Estimates for ideal, clean interfaces

Crystal & Theory & Remark & Result \\
\hline
hexagonal Cd(0001) grown on hexagonal SrAg₅(0001) & ML-estimated r2SCAN+rVV10 & - & work of separation (WoS) 1.7 J/m² \\
cubic FeCo(110) grown on trigonal MgBe₂N₂(0001) & ML-estimated r2SCAN+rVV10 & this method failed a lab check: work of separation & work of separation (WoS) 1.3 J/m² \\
tetragonal WB(112) grown on cubic RuAl(100) & ML-estimated r2SCAN+rVV10 & - & work of separation (WoS) 6.1 J/m² \\
β-Mg₂Si(110) grown on tetragonal Cu₂HgGeS₄(110) & ML-estimated r2SCAN+rVV10 & - & work of separation (WoS) 1.4 J/m² \\
TiN(001) on Zr-ended Zr2SnC(0001) (211 MAX structure) & ML-estimated r2SCAN+rVV10 & this method has passed no lab check, and failed one on pairs that react & interfacial cleavage energy 3.1 J/m² \\
P63/mmc CuS(0001) on I4/mmm WSi2(001) & ML-estimated r2SCAN+rVV10 & - & work of separation (WoS) 2.1 J/m² \\
rhombohedral BiFeO₃(112̄0) grown on orthorhombic AlTaO₄(010) & ML-estimated r2SCAN+rVV10 & - & work of separation (WoS) 1.8 J/m² \\
P4/mmm FePt(100) on P-3m1 HfS2(0001) & ML-estimated r2SCAN+rVV10 & this method failed a lab check: work of separation & work of separation (WoS) 1.4 J/m² \\
tetragonal TiAlN₂(110) [rock salt (100)] grown on cubic Li₂Se(110) & ML-estimated r2SCAN+rVV10 & this method failed a lab check: work of separation & work of separation (WoS) 0.6 J/m² \\
P42/mnm CoGa3(001) on I4/mmm PbF4(001) & ML-estimated r2SCAN+rVV10 & this method failed a lab check: work of separation & work of separation (WoS) 6 J/m² \\
P4/mmm FePt(001) on Fm-3m PtSn2(110) & ML-estimated r2SCAN+rVV10 & - & work of separation (WoS) 2.9 J/m² \\
SnSe(111) [Cmcm] grown on cubic AlSb(110) & ML-estimated r2SCAN+rVV10 & - & work of separation (WoS) 0.6 J/m² \\
fcc Pt(100) grown on cubic Laves phase YNi₂(100) & ML-estimated r2SCAN+rVV10 & - & work of separation (WoS) 4.5 J/m² \\
hexagonal Ta₂GaC(0001) grown on hexagonal Mg(0001) & ML-estimated r2SCAN+rVV10 & - & work of separation (WoS) 3.4 J/m² \\
Ti(0001)/B-terminated HfB₂(0001) (aluminium diboride structure) interface & ML-estimated r2SCAN+rVV10 & this method has passed no lab check, and failed one on pairs that react & interfacial cleavage energy 6.8 J/m² \\
bcc Na(100) grown on cubic CoSi(110) & ML-estimated r2SCAN+rVV10 & - & work of separation (WoS) 1.5 J/m² \\
trigonal ZrSe₂(0001) grown on monoclinic Nb₂O₅(001) & ML-estimated r2SCAN+rVV10 & - & work of separation (WoS) 0.2 J/m² \\
tetragonal CaO₂(001) grown on orthorhombic antiperovskite Ba₃GeO(010) & ML-estimated r2SCAN+rVV10 & - & work of separation (WoS) 0.9 J/m² \\
P213 PtAl(110) on Fm-3m ZrC(100) & ML-estimated r2SCAN+rVV10 & - & work of separation (WoS) 2.6 J/m² \\
WC-type MoP(101̄1) grown on orthorhombic TaNi₃(001) & ML-estimated r2SCAN+rVV10 & - & work of separation (WoS) 4.7 J/m² \\
orthorhombic InPO₄(112) grown on tetragonal NiSi₃P₄(100) & ML-estimated r2SCAN+rVV10 & - & work of separation (WoS) 0.7 J/m² \\
L21 Co₂MnSn(100) grown on tetragonal CuAl₂(110) & ML-estimated r2SCAN+rVV10 & - & work of separation (WoS) 4 J/m² \\
orthorhombic Mo₂C(010) grown on rhombohedral Ga₇Te₁₀(011̄2) & ML-estimated r2SCAN+rVV10 & this method failed a lab check: work of separation & work of separation (WoS) 2.2 J/m² \\
Pm-3m TiRu(110) on Cmcm Pd3S(001) & ML-estimated r2SCAN+rVV10 & - & work of separation (WoS) 3.5 J/m² \\